Neural-network predictions for known or invented materials.

formula; method; remark; Schottky barrier height for electrons [eV]
Rh2P(111)/hexagonal ZnS(10-10) [4H polytype] interface; ML-r2SCAN+rVV10 with HSE06 band edges; this method failed a lab check; 1.73
VTc(100)/Ag3AsS3(11-20) interface; ML-r2SCAN+rVV10 with HSE06 band edges; this method failed a lab check; 1.21
Ag(110)/CuBS2(110) interface; ML-r2SCAN+rVV10 with HSE06 band edges; this method failed a lab check; 1.21
PtAl(100)/NaMgF3(010) interface; ML-r2SCAN+rVV10 with HSE06 band edges; this method failed a lab check; 3.01
MoSi2(101)/Al4C3(0001) interface; ML-r2SCAN+rVV10 with HSE06 band edges; this method failed a lab check; 0.98
PtGe2(010)/NdPO4(001) interface; ML-r2SCAN+rVV10 with HSE06 band edges; "this method failed a lab check; 4f levels left out"; 3.11
P-3m1 Ni2In3(0001) on P21/c La2SiO5(100); ML-r2SCAN+rVV10 with HSE06 band edges; this method failed a lab check; 2.42
Mo3B2(110)/cubic HfO2(110) interface; ML-r2SCAN+rVV10 with HSE06 band edges; this method failed a lab check; 1.68
CoSi(110)/Ho2O2Se(0001) interface; ML-r2SCAN+rVV10 with HSE06 band edges; "this method failed a lab check; 4f levels left out"; 1.40
LaMg3(100)/Hf2N2S(01-11) interface, lattice match 3; ML-r2SCAN+rVV10 with HSE06 band edges; this method failed a lab check; 0.04
Ta6S(10-1)/BaS(100) interface; ML-r2SCAN+rVV10 with HSE06 band edges; this method failed a lab check; 0.29
Bi4Se3(0001)/Cu2HgSiS4(010) interface; ML-r2SCAN+rVV10 with HSE06 band edges; this method failed a lab check; 0.34
C2/m Nb2Se(001) on Fm-3m MgS(100); ML-r2SCAN+rVV10 with HSE06 band edges; this method failed a lab check; 1.32
P21/m Ta2Se3(10-1) on Fddd Ag2SO4(001); ML-r2SCAN+rVV10 with HSE06 band edges; this method failed a lab check; 1.26
Y2C(0001)/CdZnTe2(100) [zincblende (110)] interface; ML-r2SCAN+rVV10 with HSE06 band edges; this method failed a lab check; 0.18
P21/m MoTe2(001) on P4/nmm WO3(001); ML-r2SCAN+rVV10 with HSE06 band edges; this method failed a lab check; -0.33
TbHg(110)/GaF3(10-14) interface; ML-r2SCAN+rVV10 with HSE06 band edges; "this method failed a lab check; 4f levels left out"; 0.98
Ti5Si3(10-10)/Ba2OTe(001) interface; ML-r2SCAN+rVV10 with HSE06 band edges; this method failed a lab check; -0.10
Mo2C(010)/TiO2(112) [I41/amd] interface; ML-r2SCAN+rVV10 with HSE06 band edges; this method failed a lab check; 0.32
Nb(110)/tetragonal GeO2(110) interface, lattice match 2; ML-r2SCAN+rVV10 with HSE06 band edges; this method failed a lab check; 0.17
CuAu3(111)/Rb2S(111) interface; ML-r2SCAN+rVV10 with HSE06 band edges; this method failed a lab check; 2.30
TiH2(101)/Na2S(110) interface, lattice match 3; ML-r2SCAN+rVV10 with HSE06 band edges; this method failed a lab check; 0.54
TiAl(110)/AgGaSe2(110) interface, lattice match 2; ML-r2SCAN+rVV10 with HSE06 band edges; this method failed a lab check; 0.05
PtIn2(111)/CuBSe2(110) interface; ML-r2SCAN+rVV10 with HSE06 band edges; this method failed a lab check; 1.44